Surrogate-model predictions for real and hypothetical materials (not first-principles results)

Calculations on SrIn<sub>4</sub> (C2) with ML-r²SCAN yield a −ε<sub>1</sub>/ε<sub>2</sub> at 633 nm of 0.15. With ML-r²SCAN, we obtain for Pd<sub>8</sub>Pt<sub>2</sub>Al (C2/m) a −ε<sub>1</sub>/ε<sub>2</sub> at 633 nm of 0.85. With ML-r²SCAN, we obtain for SrSc6Fe2 (I-4m2) a −ε<sub>1</sub>/ε<sub>2</sub> at 633 nm of 0.09. Calculations on Ti<sub>3</sub>SiH<sub>3</sub> (Pm-3n) with ML-r²SCAN yield a −ε<sub>1</sub>/ε<sub>2</sub> at 633 nm of 0.09. With ML-r²SCAN, we obtain for BaMn<sub>4</sub>P<sub>3</sub> (Cmcm) a −ε<sub>1</sub>/ε<sub>2</sub> at 633 nm of 0.01. Calculations on CuPd2Sc4B (R-3m) with ML-r²SCAN yield a −ε<sub>1</sub>/ε<sub>2</sub> at 633 nm of 0.26. Calculations on Sr<sub>4</sub>Cu<sub>2</sub>W<sub>3</sub> (C2/m) with ML-r²SCAN yield a −ε<sub>1</sub>/ε<sub>2</sub> at 633 nm of 0.13. Calculations on BaAg<sub>9</sub>Zn<sub>3</sub> (P1) with ML-r²SCAN yield a −ε<sub>1</sub>/ε<sub>2</sub> at 633 nm of 1.67.